Machine-learning estimates, not calculations

We ran ML-predicted r2SCAN+rVV10 on the cubic TiC(100)/tetragonal Nb₃B₂(110) interface and found that its ideal work of separation (W_sep) is 3.81 J/m^2. When Fm-3m CsF(100) on P42/mnm SnO2(100) is calculated with ML-predicted r2SCAN+rVV10, the ideal work of separation (W_sep) is 0.31 J/m^2. We ran ML-predicted r2SCAN+rVV10 on the orthorhombic NiGe(011)/CaCu5-type YCo₅(0001) interface and found that its ideal work of separation (W_sep) is 3.24 J/m^2. When Pm-3m Ti3AlN(110) on Pnnm FeAs2(101) is calculated with ML-predicted r2SCAN+rVV10 (remark: this method failed a lab check: work of separation), the ideal work of separation (W_sep) is 3.81 J/m^2. We ran ML-predicted r2SCAN+rVV10 on the tetragonal WSi₂(110)/cubic ScPd₃(110) interface and found that its ideal work of separation (W_sep) is 3.91 J/m^2. When the tetragonal Sr₂Nb₅O₉(001)/L12 HfIr₃(100) interface is calculated with ML-predicted r2SCAN+rVV10, the ideal work of separation (W_sep) is 2.32 J/m^2. We ran ML-predicted r2SCAN+rVV10 on the hexagonal WN(0001)/rhombohedral Bi₄Te₃(101̄4) interface (remark: this method failed a lab check: work of separation) and found that its ideal work of separation (W_sep) is 2.54 J/m^2. When the hexagonal Zr₅Si₃(101̄0)/WC-type MoP(0001) interface is calculated with ML-predicted r2SCAN+rVV10, the ideal work of separation (W_sep) is 4.81 J/m^2. When the trigonal Sb₂Te(0001)/orthorhombic Ca₂Si(100) interface is calculated with ML-predicted r2SCAN+rVV10 (remark: this method failed a lab check: work of separation), the ideal work of separation (W_sep) is 0.84 J/m^2. When the monoclinic LaTaO₄(001)/trigonal GeO₂(101̄0) interface is calculated with ML-predicted r2SCAN+rVV10, the ideal work of separation (W_sep) is 1.96 J/m^2. We ran ML-predicted r2SCAN+rVV10 on P-62m Pd2Si(10-10) on Pm-3n Nb3Pt(110) and found that its ideal work of separation (W_sep) is 4.13 J/m^2. We ran ML-predicted r2SCAN+rVV10 on the interface between TiAl(101) and Mo₂N(001) (remark: this method has passed no lab check, and failed one on pairs that react) and found that its separation work is 3.63 J/m^2.